Machine-learning estimates, not calculations

compound, system, method, complex binding energy with E_F at the host's own trapped hole's level [eV]
baddeleyite-type HfO2, Na_i defect as a nearest neighbour of an extra O atom between lattice sites, ML-HSE06, -0.83